These calculated values have been blurred a little, so none is exact

HfO2 in Pca21, N on O's site next to Si on Hf's site by approximate HSE06 (remark: N_O–Si_Hf(+4) has rearranged away from the named sites) → ε(+4/+3) − E_V 1.25 eV
α-Al2O3 in R-3c, zirconium at an aluminum site beside a F_O substitution by approximate HSE06 (remark: some electrons of F_O–Zr_Al(-3) may be the host's own) → binding energy (positive if they attract) (F_O(-1) + Zr_Al(-1) + e⁻ → F_O–Zr_Al(-3)) 2.98 eV